Surrogate-model predictions

surrogate r2SCAN run on rhombohedral LaAlO3, N atom at an interstitial site in charge state -1 finished: migration energy = 1.38 eV
estimated HSE06 run on ZnS in F-43m, mobile interstitial Mo with charge +1, zinc-blende finished: hopping barrier for long-range diffusion = 1.01 eV
ML-r2SCAN run on Ge in Fd-3m, Sn substituting Ge and migrating via a Ge vacancy, q = -2, diamond-cubic finished: migration barrier = 1.07 eV
estimated r2SCAN run on ZnTe in F-43m, migration of interstitial C, zinc-blende, charge -2 finished: activation energy for migration = 0.81 eV